Formula  Symmetry  Theory  Hole effective mass [m0]
monoclinic Rb2Ag2SnSe4  P2_1/c, no. 14  ML-r²SCAN+rVV10  1.20